Machine-learning estimates, not calculations

{"formula": "wurtzite GaN", "sg": "P63mc", "case": "nearest-neighbour pair of one Be atom in an interstitial position and a single N vacancy", "xc": "surrogate HSE06", "binding energy at E_F = the valence band's top [eV]": -1.34}
{"formula": "monoclinic HfO2", "case": "As on Hf's site next to Ti on Hf's site", "xc": "ML-predicted HSE06", "pair binding energy for a Fermi level at the conduction band's bottom [eV]": -0.67}